A fitted model's guesses for known or invented materials (not calculations):

[ML-r2SCAN with HSE06 band edges] TiSn2Se4 (Pbam), missing Sn atom (VSn) (remark: further charges may be stable): transition level above valence band (0/-1) = 0.02 eV
[ML-r2SCAN with HSE06 band edges] ordered AgGa0.5Al0.5S2 (I-4), Si-for-Ga substitution (SiGa) (remark: further charges may be stable): transition level above valence band (0/-1) = 2.59 eV
[ML-HSE] ZnSe (zinc selenide) (F-43m), I-for-Se substitution (ISe) (remark: further charges may be stable): transition level above valence band (0/-1) = 2.73 eV
[ML-HSE] Sr3WN4 (Pmn21), C on N's site (remark: further charges may be stable): transition level above valence band (0/-1) = 1.51 eV
[ML-DD-RSH-CAM] CaAlO(BO3) (Ccc2), Be-for-Ca substitution (BeCa) (remark: further charges may be stable): transition level above valence band (0/-1) = 8.09 eV
[ML-r2SCAN with HSE06 band edges] CuSi2P3 (Cc), Cu-on-Si antisite defect (CuSi) (remark: further charges may be stable): transition level above valence band (0/-1) = 0.06 eV
[ML-DD-RSH-CAM] KZn4P3 (P4/mmm), Zn-on-P antisite defect (ZnP) (remark: further charges may be stable): transition level above valence band (0/-1) = 0.94 eV
[ML-HSE] Cu2Al2Se3S (C2), N on S's site (remark: further charges may be stable): transition level above valence band (0/-1) = 0.38 eV
[ML-HSE] AgZn2GaSe4 (I-42m), missing Ag atom (VAg) (remark: further charges may be stable): transition level above valence band (0/-1) = 0.05 eV
[ML-r2SCAN+rVV10 with HSE06 band edges] ordered W0.5Mo0.5Se2 (P-3m1), As-for-Se substitution (AsSe) (remark: further charges may be stable): transition level above valence band (0/-1) = 0.07 eV
[ML-DD-RSH-CAM] Zn2GaPN4 (I-4), Li-for-Zn substitution (LiZn) (remark: further charges may be stable): transition level above valence band (0/-1) = 0.86 eV
[ML-r2SCAN with HSE06 band edges] SrCuTeF (P4/nmm), interstitial H (remark: further charges may be stable): transition level above valence band (0/-1) = 0.79 eV
[ML-r2SCAN with HSE06 band edges] Mg4CrN4Se (I-4), Rh on Mg's site (remark: further charges may be stable): transition level above valence band (0/-1) = 2.07 eV
[ML-r2SCAN with HSE06 band edges] Ag15Pt2Ir15S32 (P2/m), Ir on Pt's site (remark: further charges may be stable): transition level above valence band (0/-1) = 0.59 eV
[ML-r2SCAN with HSE06 band edges] CdZnSi2P4 (I-4), Fe on Zn's site (remark: further charges may be stable): transition level above valence band (0/-1) = 1.63 eV
[ML-DD-RSH-CAM] Ca3Gd4O9 (R3), F-for-O substitution (FO) (remark: further charges may be stable): transition level above valence band (0/-1) = 6.28 eV